Source of all values: a machine-learned model estimating the named method's output, not calculations or measurements. Some random noise has been added.

Result for Pd substituting for Ge as a nearest neighbour of Au occupying one Ge site in SiGe, surrogate HSE06 level, neutral-state binding energy: 0.1 eV.
Applied to an interface holding C at an areal density of 12.1 nm^-2 between Au(111) and NbSi2(11-21) (C40 structure) (remark: this method has passed no lab check, and failed one on pairs that react), surrogate r2SCAN+rVV10 gives the interfacial work of separation (both surfaces relaxed, impurity retained by the one that binds it more strongly) as 0.7 J/m².
With the surrogate HSE06 functional, the neutral-pair binding energy (positive when the pair is more stable than its separate neutral parts) for Mn on the Si sublattice immediately neighbouring the Ti_i defect in Si works out to about 2.3 eV.
Next is a single Pt interstitial immediately neighbouring the Hf-on-Ge substitution in GeO2 (P3121), where surrogate HSE06 puts the pair dissociation energy (energy needed to split the neutral pair into isolated neutral defects) at about 1.4 eV.
Applied to the Ca(111)/FeB-type TiSi(210) interface with 2.1e14 atoms/cm² of B (remark: not checked against measurements), surrogate r2SCAN gives the relaxed work of separation (cost per unit area of detaching the film, with the impurity on the more favourable face) as about 1.9 J/m2.
For reference, the surrogate HSE06 binding energy for Ni substituting for Sc as a nearest neighbour of substitutional Cl on the O site in Sc2O3 (Ia-3) (remark: all defects neutral) is about 2.5 eV.
If surrogate HSE06 is used for a monovacancy with one S and two P substituted in its first shell in Si (Fd-3m) (remark: all defects neutral), the resulting total binding energy is 6.0 eV.
For the energy of segregation (dopant at the optimal interface site minus dopant in the semiconductor) of a substitutional Be atom at the Si(001) face beneath a layer of Ba (bcc) (remark: an idealized interface), surrogate r2SCAN yields -1.49 eV.
The surrogate r2SCAN value of the segregation energy for an interstitial Pd atom placed at the IrGe-on-SiGe(110) interface (remark: an idealized interface) is -1.3 eV.
For a system consisting of an interface between V3Sn and Si(110) containing a single P atom replacing Si (remark: an idealized interface), the surrogate r2SCAN best-site segregation energy is about -1.3 eV.
In the surrogate HSE06 description of one N atom in an interstitial position trapped by a cluster of four Ga substituted next to a vacancy in germanium, the interstitial trapping energy (energy before capture minus energy after, neutral charge states throughout) is 5.0 eV.
Surrogate r2SCAN film-substrate work of separation (including relaxation, with the impurity remaining on the surface where it is more stable) for NiAl(110) on W5Si3-type Mo5Si3(101) with S at an areal density of 8.7 nm^-2 where the two meet (remark: not checked against measurements): 0.97 J/m2.
